Machine-learning estimates for real and hypothetical materials.

When Sr3(VO)2(AsO4)4 [P-1, no. 2] is calculated with ML-r²SCAN, the elastic constant C66 is 33.5 GPa. We ran ML-r2SCAN+rVV10 with HSE06 band edges on Co substituting for Al in aluminum antimonide (AlSb) [P6_3mc, no. 186] (remark: further charges may be stable) and found that its (0/-) acceptor level below the conduction band is 1.53 eV. When MgLa4Si3O13 [P63] (at 300 K) is calculated with ML-r²SCAN, the frequency at 50% cumulative lattice thermal conductivity is 48.9 cm⁻¹. We ran ML-r²SCAN on La2Be3Pt [R-3m, no. 166] and found that its elastic constant C12 is 51 GPa.